{"compound": "Rh (111) bonded to LiAlO2 (100) (γ-LiAlO2 type)", "method": "ML-r2SCAN+rVV10", "remark": "this method failed a lab check", "interfacial cleavage energy [J/m^2]": 0.72}
{"compound": "La10ON10", "space_group": "P4/mmm, tetragonal", "method": "ML-r²SCAN", "predicted band-gap energy [eV]": 0.00}
{"compound": "amorphous Hf83Nb17 oxide", "method": "ML-r2SCAN with HSE06's shift", "remark": "a learned potential made the glass; this method failed a lab check", "predicted Tauc gap energy ET [eV]": 4.41}
{"compound": "PtAl3(0 2 1) surface", "space_group": "Cmcm, orthorhombic", "method": "ML-RPBE", "energy of chlorine adsorption with the revised Perdew–Burke–Ernzerhof (RPBE) functional [eV]": -1.57}
{"compound": "Li6W2Te3S4", "space_group": "P2/m, monoclinic", "method": "ML-r2SCAN+rVV10", "ΔEf [eV atom⁻¹]": -0.98}
{"compound": "Ba3SbAs", "space_group": "P6_3cm, hexagonal", "method": "ML-HSE", "predicted band-gap energy [eV]": 1.22}
{"compound": "barium tetrafluoroberyllate (BaBeF4)", "space_group": "Pbcn, orthorhombic", "method": "ML-HSE", "high-frequency dielectric constant": 2.12}
{"compound": "Sm3Ga2As3", "space_group": "Cmcm", "system": "(001) surface", "method": "ML-r²SCAN", "workfunction [eV]": 4.05}